Estimated by a model fitted to DFT

According to estimated r²SCAN+rVV10, cubic TmTl (110) on top of tetragonal Y2BiO2 (103) has a work of interfacial separation of 1.48 J m-2.
According to estimated r²SCAN+rVV10, Zr (0001) deposited on Ta-ended ε-Fe2N-structured Ta2N (10−11) (remark: this method has passed no lab check, and failed one on pairs that react) has a work of separation (WoS) of 4.48 J m-2.
At the estimated r²SCAN+rVV10 level, Au (111) deposited on calcium hexaboride-structured LaB6 (111) (remark: this method has passed no lab check, and failed one on pairs that react) shows a work of separation (WoS) of 1.41 J m-2.
At the estimated r²SCAN+rVV10 level, rhombohedral NaYS2 (0001) on top of trigonal La2O3 (01-11) shows a work of interfacial separation of 0.57 J m-2.
According to estimated r²SCAN+rVV10, monoclinic Ir4Si5 (001) on top of trigonal Pd3P2S8 (0001) (remark: this method failed a lab check: work of separation) has a work of interfacial separation of 0.84 J m-2.
According to estimated r²SCAN+rVV10, tetragonal Ta2B (001) on top of cubic SrPd2 (110) has a work of interfacial separation of 3.53 J m-2.
According to estimated r²SCAN+rVV10, hexagonal MoC (11-20) on top of cubic RhSi (111) has a work of interfacial separation of 4.16 J m-2.
At the estimated r²SCAN+rVV10 level, Ce(001) on RuO2(110) (rutile structure) (remark: this method has passed no lab check, and failed one on pairs that react) shows a work of separation (WoS) of 5.4 J m-2.